La2Se2.55S0.45    ML-estimated electron affinity    2.78 eV